According to ML-r2SCAN meta-GGA, the (31-1) surface of LaAgW2O8 in C2/m (from the bulk band edges) has an ionization potential of 6.77 eV.
According to ML-r2SCAN meta-GGA, the (10-10) surface of ZnMgO2 in P63/mmc (from the bulk band edges) has an ionization potential of 6.10 eV.
According to ML-r2SCAN meta-GGA, the (100) facet of CaSm2O4 in Pbam (from the bulk band edges) (remark: 4f levels left out) has an ionization potential of 5.10 eV.
At the ML-r2SCAN meta-GGA level, the (001) surface of BaTm2S4 in Pnma (from the bulk band edges) (remark: 4f levels left out) shows an ionization potential of 5.77 eV.
At the ML-HSE06 hybrid DFT level, the (010) facet of KNaGeO3 in Pna2_1 (from the bulk band edges) shows an ionization potential of 4.92 eV.
At the ML-r2SCAN meta-GGA level, the (10-1) facet of Ba3Sr3Lu4Se2O18 in P2_1/c (from the bulk band edges) shows an ionization potential of 4.98 eV.
At the ML-r2SCAN meta-GGA level, the (102) facet of NaAuC2 in P4/mmm (from the bulk band edges) shows an ionization potential of 5.08 eV.
According to ML-HSE06 hybrid DFT, the (101) facet of Cs2CaO2 in I4/mmm (from the bulk band edges) has an ionization potential of 2.78 eV.
At the ML-HSE06 hybrid DFT level, the (201) facet of Ba2HgTe3 in Pnma (from the bulk band edges) shows an ionization potential of 4.64 eV.
According to ML-HSE06 hybrid DFT, the (20-1) facet of CoSb2Se4 in C2/m (from the bulk band edges) has an ionization potential of 5.19 eV.
At the ML-HSE06 hybrid DFT level, the (1-10) facet of C20H19NO4S in P1 (from the bulk band edges) shows an ionization potential of 5.96 eV.
According to ML-r²SCAN+rVV10, the (100) surface of AgHg2InS4 in Cccm (from the bulk band edges) has an ionization potential of 5.68 eV.
At the ML-HSE06 hybrid DFT level, the (110) surface of Al2SnTe in I-42d (from the bulk band edges) shows an ionization potential of 5.00 eV.
According to ML-HSE06 hybrid DFT, the (110) facet of hafnium oxysulfide in P2_13 (from the bulk band edges) has an ionization potential of 7.22 eV.
According to ML-r²SCAN+rVV10, the (021) facet of RbDyCdSe3 in Cmcm (from the bulk band edges) (remark: 4f levels left out) has an ionization potential of 5.10 eV.
At the ML-r²SCAN+U level, the (101) facet of SrMnAs2O7 in P-1 (from the bulk band edges) shows an ionization potential of 6.22 eV.
At the ML-r²SCAN+U level, the (310) surface of Pb4Al6O13 in I-43m (from the bulk band edges) shows an ionization potential of 6.29 eV.
According to ML-r2SCAN meta-GGA, the (112) facet of ZnGe(AsO4)2 in C2/m (from the bulk band edges) has an ionization potential of 8.42 eV.
According to ML-HSE06 hybrid DFT, the (12-32) facet of Hg3YScSe6 in R-3c (from the bulk band edges) has an ionization potential of 6.24 eV.
At the ML-HSE06 hybrid DFT level, the (210) facet of Zn3P4S in Pna2_1 (from the bulk band edges) shows an ionization potential of 5.78 eV.
At the ML-HSE06 hybrid DFT level, the (101) facet of MgSb2Se4 in Pnma (from the bulk band edges) shows an ionization potential of 5.58 eV.
According to ML-r2SCAN meta-GGA, the (100) facet of cubic titanium diphosphate in Pa-3 (from the bulk band edges) has an ionization potential of 10.15 eV.
According to ML-r2SCAN meta-GGA, the (10-11) facet of Ag3TaTe3Se in R3m (from the bulk band edges) has an ionization potential of 4.74 eV.
At the ML-HSE06 hybrid DFT level, the (101) facet of BeSiP2 in I-42d (from the bulk band edges) shows an ionization potential of 5.53 eV.
At the ML-r2SCAN meta-GGA level, the (110) surface of B2SeS2 in I41md (from the bulk band edges) shows an ionization potential of 5.67 eV.
According to ML-HSE06 hybrid DFT, the (110) surface of Cs2PaF7 in C2/c (from the bulk band edges) has an ionization potential of 8.71 eV.
At the ML-r2SCAN meta-GGA level, the (031) surface of MgTi2S5 in Pbam (from the bulk band edges) shows an ionization potential of 6.09 eV.
According to ML-r²SCAN+U, the (110) facet of chromic fluoride in P4/mbm (from the bulk band edges) has an ionization potential of 9.29 eV.
At the ML-HSE06 hybrid DFT level, the (100) facet of MnFe2S4 in Pna2_1 (from the bulk band edges) shows an ionization potential of 7.00 eV.
According to ML-r²SCAN+rVV10, the (121) facet of PbPO3Br in Pnma (from the bulk band edges) has an ionization potential of 7.63 eV.
According to ML-HSE06 hybrid DFT, the (100) facet of Ga2Zr2O7 in P2_1/c (from the bulk band edges) has an ionization potential of 8.75 eV.
At the ML-r2SCAN meta-GGA level, the (101) facet of MgSn2O3 in Pnma (from the bulk band edges) shows an ionization potential of 4.48 eV.